Machine-learning estimates, not calculations

At the surrogate r²SCAN+rVV10 level, the Ti5Te4(110)/Gd3GaO6(110) interface (remark: this method failed a lab check: work of separation) shows a separation work of 0.84 J/m².
At the surrogate r²SCAN+rVV10 level, the Co2FeSi(110)/Li2PdO2(001) interface (remark: this method failed a lab check: work of separation) shows a separation work of 1.13 J/m².